Neural-network predictions for materials that may not exist.

ML-GW (G0W0@r²SCAN) gives SbTeAt (P3m1) a predicted band gap of 1.02 eV.
ML-r²SCAN gives the (0001) surface of hafnium palladium antimonide HfPd5Sb2 (P6/mmm) a surface energy of 0.50 J/m².